ML-r2SCAN+rVV10 gives Cl$_3$FLi$_2$Pd (Amm2, #38) an E$_{coh}$ of 3.49 eV per atom.
ML-r2SCAN meta-GGA predicts that Pd3In2Ga2 (C2/m) has an E$_{coh}$ of 3.74 eV per atom.
ML-r2SCAN+rVV10 predicts that GeIn$_2$Se$_5$ (P2$_1$/m, #11) has an E$_{coh}$ of 3.36 eV per atom.
ML-r2SCAN+rVV10 predicts that K$_2$Lu$_5$Mg$_5$Rb$_3$S$_{15}$ (Cmcm, #63) has an E$_{coh}$ of 4.69 eV per atom.
ML-r2SCAN meta-GGA gives In$_4$LaO (P6/mmm, #191) an E$_{coh}$ of 3.70 eV per atom.
ML-r2SCAN meta-GGA predicts that AlNi$_2$O$_6$Rh (P6$_3$/mmc, #194) has an E$_{coh}$ of 5.03 eV per atom.
ML-r2SCAN meta-GGA predicts that K$_3$Na$_2$O$_{18}$Ti$_8$ (Pm, #6) has an E$_{coh}$ of 6.06 eV per atom.
ML-r2SCAN+rVV10 gives SnSbSe2Cl (Pnma) an E$_{coh}$ of 3.20 eV per atom.
ML-r2SCAN meta-GGA predicts that Fe$_2$Mo$_9$P$_8$Ti (P-42$_1$c, #114) has an E$_{coh}$ of 5.20 eV per atom.
ML-r2SCAN+rVV10 gives CaCdAs2 (Pnma) an E$_{coh}$ of 3.15 eV per atom.
ML-r2SCAN+rVV10 predicts that TiTe2 (Fd-3m) has an E$_{coh}$ of 4.06 eV per atom.
ML-r2SCAN meta-GGA predicts that AgAu$_5$ (Amm2, #38) has an E$_{coh}$ of 3.34 eV per atom.
ML-r2SCAN meta-GGA gives CoCu$_{14}$Ta (P2$_1$/m, #11) an E$_{coh}$ of 4.16 eV per atom.
ML-r2SCAN meta-GGA predicts that O$_5$Sr$_2$U (C2/c, #15) has an E$_{coh}$ of 6.32 eV per atom.
ML-r2SCAN meta-GGA predicts that Ca$_3$Ge$_2$Mg$_2$ (R-3m, #166) has an E$_{coh}$ of 2.95 eV per atom.
ML-r2SCAN meta-GGA predicts that Y3Ge2In (P4/mmm) has an E$_{coh}$ of 4.56 eV per atom.
ML-r2SCAN meta-GGA gives C$_{17}$La$_{12}$Mn$_5$Nb$_6$Se$_6$ (Cmmm, #65) an E$_{coh}$ of 6.23 eV per atom.
ML-r2SCAN meta-GGA predicts that CuInTiZn (Pmmm, #47) has an E$_{coh}$ of 3.26 eV per atom.
ML-r2SCAN+rVV10 gives NaCuCl4 (C2/c) an E$_{coh}$ of 2.85 eV per atom.
ML-r2SCAN meta-GGA gives Au$_5$Mg$_{27}$Pt$_{14}$Rh$_7$Zr$_{21}$ (P4/mmm, #123) an E$_{coh}$ of 4.80 eV per atom.
ML-r2SCAN meta-GGA gives SrNi9 (P-6) an E$_{coh}$ of 4.32 eV per atom.
ML-r2SCAN meta-GGA gives Mo$_2$Sn$_6$Ti$_5$Zn$_2$ (Fmmm, #69) an E$_{coh}$ of 3.99 eV per atom.
ML-r2SCAN meta-GGA gives Bi$_2$Dy$_6$Ni (P-62m, #189) an E$_{coh}$ of 4.49 eV per atom.
ML-r2SCAN meta-GGA predicts that MnMoNb$_2$Pa$_4$ (Pmm2, #25) has an E$_{coh}$ of 6.06 eV per atom.